ML estimates (not first-principles results)

Task: estimate the ML-DFT (r2SCAN) result for Sn6Al5Hf4 (R3m).
Answer: stiffness matrix element C44 44.4 GPa

Task: estimate the ML-r2SCAN+U result for Ba2Sr2AlSbO8 (P21/m).
Answer: stiffness matrix element C13 65 GPa